Estimated by a model fitted to DFT

crystal & functional & remark & result \\
\hline
Pm-3m FeCo(110) on P63/mmc K3Sb(10-10) & ML-predicted r2SCAN+rVV10 & this method failed a lab check: work of separation & interface separation energy 0.9 J/m^2 \\
Immm V3B4(001) on P-6m2 LiPd(10-10) & ML-predicted r2SCAN+rVV10 & - & interface separation energy 3.6 J/m^2 \\
Mo(110) deposited on β-YF3-type YF$_{3}$(001) & ML-predicted r2SCAN+rVV10 & this method failed a lab check: a work of adhesion's change between two substrates & work of interfacial separation per unit area 0.9 J/m^2 \\
tetragonal Pd$_{4}$Se(001)/tetragonal HfO$_{2}$(001) & ML-predicted r2SCAN+rVV10 & this method failed a lab check: work of separation & interface separation energy 1.3 J/m^2 \\
zinc-blende ZnTe(110)/hexagonal BaAgP(10$\bar{1}$2) & ML-predicted r2SCAN+rVV10 & - & interface separation energy 1 J/m^2 \\
chalcopyrite AgInTe$_{2}$(110)/cubic PbTe(110) & ML-predicted r2SCAN+rVV10 & - & interface separation energy 0.7 J/m^2 \\
rock-salt HoAs(100)/tetragonal Ba$_{2}$SnO$_{4}$(001) & ML-predicted r2SCAN+rVV10 & this method failed a lab check: work of separation & interface separation energy 1.3 J/m^2 \\
Fm-3m Pt(110) on F-43m GaSb(100) & ML-predicted r2SCAN+rVV10 & this method failed a lab check: work of separation & interface separation energy 3.3 J/m^2 \\
bcc Mo(110)/hexagonal Nb$_{2}$GaC(10$\bar{1}$0) & ML-predicted r2SCAN+rVV10 & - & interface separation energy 3.1 J/m^2 \\
antiperovskite Ti$_{3}$AlN(110)/fcc Au(110) & ML-predicted r2SCAN+rVV10 & - & interface separation energy 5 J/m^2 \\
I41/amd Sn(100) on R-3m RbDyO2(0001) & ML-predicted r2SCAN+rVV10 & this method failed a lab check: work of separation & interface separation energy 0.3 J/m^2 \\
cubic YbHg(100)/cubic Rb$_{2}$PbCl$_{6}$(100) & ML-predicted r2SCAN+rVV10 & this method failed a lab check: work of separation & interface separation energy 3 J/m^2 \\